# A fitted model's guesses for possibly hypothetical materials

interface of ZnCdSe (Zn content 56.25%) with Hg0.1875Zn0.25Cd0.3125Mg0.25Se, (001) orientation, at the in-plane lattice constant of InP
functional: ML-HSE06 with spin–orbit coupling
remark: this method failed a lab check
conduction band step from the first layer to the second layer: -0.21 eV

interface of In0.3125Ga0.6875As0.6875P0.3125 with InGaP (In content 87.5%), (001) orientation, at the in-plane lattice constant of GaAs
functional: ML-HSE06 with spin–orbit coupling
remark: this method failed a lab check
conduction band step from the first layer to the second layer: -0.01 eV

interface of InAlP (In content 12.5%) with ZnSSe (Se content 93.75%), (110) orientation, at the in-plane lattice constant of In0.3125Ga0.6875As
functional: ML-HSE06 with spin–orbit coupling
remark: this method failed a lab check
conduction band step from the first layer to the second layer: -0.12 eV

interface of GaAs with HgZnSe (Hg content 18.75%), (001) orientation, at the in-plane lattice constant of Hg0.125Mg0.875S
functional: ML-HSE06 with spin–orbit coupling
remark: this method failed a lab check
conduction band step from the first layer to the second layer: -0.27 eV

interface of MgS with InAs, (110) orientation, at the in-plane lattice constant of AlSb
functional: ML-HSE06 with spin–orbit coupling
remark: this method failed a lab check
conduction band step from the first layer to the second layer: -1.14 eV

In0.5Al0.5As/Zn0.5Cd0.5Se on InAs(001)
functional: ML-HSE06 with spin–orbit coupling
remark: this method failed a lab check
conduction band step from the first layer to the second layer: -0.18 eV

interface of ZnCdSe (Zn content 56.25%) with Cd0.375Mg0.625S0.3125Se0.6875, (001) orientation, at the in-plane lattice constant of Zn0.625Cd0.375Se
functional: ML-HSE06 with spin–orbit coupling
remark: this method failed a lab check
conduction band step from the first layer to the second layer: 0.35 eV

interface of Ge with AlAsSb (Sb content 50%), (001) orientation, at the in-plane lattice constant of GaAs
functional: ML-HSE06 with spin–orbit coupling
remark: this method failed a lab check
conduction band step from the first layer to the second layer: -0.11 eV

interface of InGaAs (In content 25%) with AlGaAs (Al content 6.25%), (110) orientation, at the in-plane lattice constant of GaAs
functional: ML-HSE06 with spin–orbit coupling
remark: this method failed a lab check
conduction band step from the first layer to the second layer: 0.22 eV

In0.3125Al0.5625Ga0.125As/In0.4375Al0.5625As on InP(001)
functional: ML-HSE06 with spin–orbit coupling
remark: this method failed a lab check
conduction band step from the first layer to the second layer: -0.01 eV

interface of InAsSb (Sb content 6.25%) with In0.3125Al0.6875As0.5625Sb0.4375, (001) orientation, at the in-plane lattice constant of InP
functional: ML-HSE06 with spin–orbit coupling
remark: this method failed a lab check
conduction band step from the first layer to the second layer: 1.15 eV

interface of ZnCdSe (Zn content 18.75%) with InAlAs (In content 25%), (001) orientation, at the in-plane lattice constant of InP
functional: ML-HSE06 with spin–orbit coupling
remark: this method failed a lab check
conduction band step from the first layer to the second layer: 0.88 eV

interface of InGaAs (In content 18.75%) with AlGaAs (Al content 87.5%), (110) orientation, at the in-plane lattice constant of GaAs
functional: ML-HSE06 with spin–orbit coupling
remark: this method failed a lab check
conduction band step from the first layer to the second layer: 0.31 eV

interface of GaAs with ZnMgSe (Zn content 56.25%), (001) orientation, at the in-plane lattice constant of GaAs
functional: ML-HSE06 with spin–orbit coupling
remark: this method failed a lab check
conduction band step from the first layer to the second layer: 0.20 eV

interface of InPSb (Sb content 6.25%) with In0.6875Ga0.3125As0.4375Sb0.5625, (001) orientation, at the in-plane lattice constant of In0.125Al0.875Sb
functional: ML-HSE06 with spin–orbit coupling
remark: this method failed a lab check
conduction band step from the first layer to the second layer: -0.06 eV

interface of Zn0.625Cd0.375S0.625Se0.375 with Zn0.3125Cd0.4375Mg0.25S, (110) orientation, at the in-plane lattice constant of Ge
functional: ML-HSE06 with spin–orbit coupling
remark: this method failed a lab check
conduction band step from the first layer to the second layer: 0.10 eV